Estimates, from a fitted model

# ML-estimated coefficient of thermal conductivity [W/(m K)]; ML-estimated Debye temperature θ_D [kelvins]
LaMg2Sb2 (space group P-3m1), 4.01, 263
Al0.7B0.3N, 19.9, 1017
Zn₄SnSe₆, 2.26, 234
barium gallate, 3.67, 356
Al₃As₂, 11.4, 360
CaSbSe₃, 0.77, 201
Yb₀.₉₂Si₂Sc₁.₀₈O₇, 5.0, 565
CuBiSe₂, 0.76, 183
Tl2Fe2S5, 1.90, 186
Ag₂AsO₃F, 1.02, 184
MgP (space group Pbca), 3.60, 458
Cs2Se, 0.78, 114
BeAl₁.₉₇Cr₀.₀₃O₄, 26.8, 1039
CsAg₅O₃, 0.81, 146
CoFeSb, 18.2, 333
SrY₂S₄, 2.23, 316
ScCdO, 21.3, 384
Tl₄Sb₃AsSe₈, 0.444, 143
Zn₀.₆Be₀.₄Se, 5.9, 318
RbYW₂O₈, 2.81, 315
Nb₄SnS₄, 4.24, 317
ordered Co₂Sn₀.₇₅Si₀.₂₅, 12.3, 351
Mo₃Os₂Se₁₀, 7.4, 208
Nd₂Te₂O₇, 1.65, 315